Surrogate-model predictions

1. cubic HoTl(110)/cubic LaMg$_3$(110) interface: ML-estimated r2SCAN+rVV10 work of separation 1.94 J/m2